Surrogate-model predictions

## ScSb(100) [Fm-3m]/Mg3NF3(100) [Pm-3m]
ML-predicted r2SCAN+rVV10 results
remark: this method failed a lab check: work of separation
work of separation per unit area: 1.46 J m⁻²

## NiGe(001) [Pnma]/P(010) [Cmce]
ML-predicted r2SCAN+rVV10 results
remark: this method failed a lab check: work of separation
work of separation per unit area: 0.78 J m⁻²

## CuAl(11-2) [C2/m]/CsH(110) [Fm-3m]
ML-predicted r2SCAN+rVV10 results
remark: this method failed a lab check: work of separation
work of separation per unit area: 1.08 J m⁻²

## Fd-3m YPt2(100) on P63/mmc PtSb(10-10)
ML-predicted r2SCAN+rVV10 results
work of separation per unit area: 2.47 J m⁻²

## Al(110) [Fm-3m]/K2PtCl4(001) [P4/mmm]
ML-predicted r2SCAN+rVV10 results
remark: this method failed a lab check: work of separation
work of separation per unit area: 0.17 J m⁻²

## Cd(0001) [P63/mmc]/YCuO2(10-10) [P63/mmc]
ML-predicted r2SCAN+rVV10 results
remark: this method failed a lab check: work of separation
work of separation per unit area: 0.67 J m⁻²

## Ru(10-10) [P63/mmc]/CoGa3(111) [P42/mnm]
ML-predicted r2SCAN+rVV10 results
work of separation per unit area: 3.85 J m⁻²

## SrS(100) [Fm-3m]/SrSe(100) [Fm-3m]
ML-predicted r2SCAN+rVV10 results
work of separation per unit area: 1.1 J m⁻²